ML-DFT (r2SCAN) predicts that tetragonal Al3PtTi2 (space group P4/mmm, #123) has a shear modulus of elasticity of 80 GPa. ML-hybrid DFT (HSE06) predicts that melt-quenched amorphous silicon aluminum oxynitride (Al/(Si+Al) = 0.41, N/(N+O) = 0.28) (remark: a learned potential made the glass) has an estimated band gap (tail states included) of 4.62 eV. ML-r2SCAN+rVV10 predicts that triclinic Hf4Te5O15 (space group P1, #1) has a shear modulus of elasticity of 36.7 GPa. ML-r2SCAN+rVV10 with HSE06 band edges gives 1L-PtS2 supported on Cd (10-10) (remark: this method failed a lab check) an n-SBH of 0.72 eV. ML-DFT (r2SCAN) predicts that tetragonal Al2ZnCo3 (space group P4/mmm, #123) has a shear modulus of elasticity of 116 GPa. ML-r2SCAN+rVV10 predicts that bilayer MnTe2 (remark: this method failed a lab check) has an energy per unit area required to separate the layers of 0.384 J/m2. ML-DFT (r2SCAN) predicts that melt-quenched amorphous silicon aluminum oxynitride (Al/(Si+Al) = 0.29, N/(N+O) = 0.07) (remark: a learned potential made the glass) has a form. energy of -2.79 eV per atom. ML-r2SCAN+rVV10 gives monoclinic In9Zr27Hf4Ba6N (001) (space group C2, #5) an E_vac − E_F of 2.38 eV.